Machine-learning estimates:

With ML-DFT-HSE06, we obtain for Sr3La7Al7GeTe7O43 (P21/m) an estimated band gap of 2.86 eV.

With ML-HSE06+SOC, we obtain for In0.5625Al0.4375As0.4375P0.5625/GaAs on GaAs(001) (remark: this method failed a lab check) an electron barrier from the first layer into the second of -0.24 eV.

With ML-HSE06 with spin-orbit coupling where it matters, averaged at 300 K, over all directions, we obtain for Mn2ZrSe4 (P4122) a mean hole mass in HSE06 of 0.70 mₑ.

Calculations on YCu4Ga8 (I4/mmm) with ML-r²SCAN, quasi-harmonic to first order yield a mean linear thermal expansion at 300 K by r2SCAN of 19.7 10⁻⁶/K.

With ML-DFT-r2SCAN, we obtain for the (021) surface of YScHf (Cmcm) a work function of 3.16 eV.

Calculations on Y2Ru3Al (P63/mmc) with ML-DFT-r2SCAN yield a plasma frequency of 3.33 eV.

With ML-DFT-HSE06, we obtain for Rb2Na4H6Se3 (C2/c) an electronic permittivity of 3.07.

Calculations on a GaSb0.5P0.5/AlAs heterostructure on GaAs(110) with ML-HSE06+SOC (remark: this method failed a lab check) yield an electron barrier from the first layer into the second of -0.12 eV.

Calculations on Er2Fe3Al (R-3m) with ML-DFT-r2SCAN (remark: 4f levels left out) yield an estimated band gap of 0.00 eV.

With ML-HSE06+SOC, we obtain for a Ga0.1875In0.8125As/Ga0.125Al0.875Sb heterostructure on AlP0.25Sb0.75(110) (remark: this method failed a lab check) a hole barrier from the first layer into the second of -0.42 eV.

Calculations on Ba9Mn7O20 (C2/c) with ML-DFT-HSE06 yield an estimated band gap of 3.07 eV.

Calculations on a Tm contact to ZnO(10-10) with ML-DFT-r2SCAN yield an interface energy of -7.10 J/m².

Calculations on the indium–nickel anti-site defect pair in NiIn4C2 (P21) (charge: 0) with ML-DFT-r2SCAN yield an energy to exchange two nearby atoms of 2.45 eV.

With ML-DFT-r2SCAN, we obtain for the amorphous ZrO2/Ir3Y interface (remark: a learned potential made the glass; this method failed a lab check) an effective work function of 4.04 eV.

Calculations on PtBiHg (P4/nmm) with ML-r²SCAN+rVV10 yield a bulk modulus of 96 GPa.

With ML-r²SCAN with HSE06 band edges, we obtain for C substituting for As in MgAs2 (I4122) (remark: further charges may be stable) a transition level above valence band (+1/0) of 0.35 eV.

With ML-r²SCAN+rVV10, we obtain for amorphous Ta85Sr15 oxide (remark: a learned potential made the glass) a density of 7.25 g/cm³.

Calculations on the (11-1) surface of SrIrO4 (P21) with ML-RPBE yield an adsorption energy of OOH by RPBE of 3.77 eV.

Calculations on NbV2C (C2221) with ML-DFT-r2SCAN yield a phonon-limited resistivity at 300 K of 32.2 μΩ cm.

Calculations on a-Ni57Hf28Ti15 with ML-DFT-r2SCAN (remark: a learned potential made the glass) yield a formation energy of -0.34 eV/atom.

Calculations on the (11-20) surface of Gd3Sc3Al2Cu4 (P-3m1) with ML-DFT-r2SCAN yield a work function of 3.51 eV.

Calculations on ZnBe5Te6 (P3m1) with ML-DFT-r2SCAN yield an electron effective mass of 0.44 electron masses.

Calculations on UGe4 (P4/mbm) with ML-DFT-r2SCAN yield a phonon-limited resistivity at 300 K of 71 μΩ cm.

With ML-r²SCAN and r²SCAN+rVV10, we obtain for Ca2LuInSe4 (Cmmm) a static dielectric constant of 20.1.

With an ML model of the study of a defect (r²SCAN, against HSE06's band edges, with one trapped carrier's self-interaction removed), we obtain for Ga on Ni's site in Mn2Ni3O8 (C2/m) (remark: further charges may be stable) a defect's formation energy in mid-gap, under the growth that favours it of 0.52 eV.

With ML-DFT-r2SCAN, we obtain for the (0001) surface plane of LaPd4In6 (P-6m2) a surface energy of 1.01 J/m².

Calculations on MgHg2Se2Te (P21/c) with ML-DFT-r2SCAN yield an electronic permittivity of 8.5.

Calculations on Ir2Si(001) on top of Tb2O2Te(101), coincidence cell 4 with ML-r²SCAN+rVV10 (remark: this method failed a lab check) yield a work of separation of 1.44 J/m².

Calculations on Zn0.4375Mg0.5625Te/InSb on CdTe(001) with ML-HSE06+SOC (remark: this method failed a lab check) yield an electron barrier from the first layer into the second of -1.07 eV.

Calculations on an Al0.5625Ga0.4375P0.9375Sb0.0625/Ga0.8125In0.1875P heterostructure on GaP(001) with ML-HSE06+SOC (remark: this method failed a lab check) yield a hole barrier from the first layer into the second of -0.09 eV.

Calculations on a neutral B vacancy in W15IrB16 (C2) (B-rich growth conditions) with ML-DFT-r2SCAN yield a formation energy of -0.16 eV.

Calculations on Hf4Cu2In5 (P2/m) with ML-DFT-r2SCAN yield a formation energy of -0.24 eV per atom.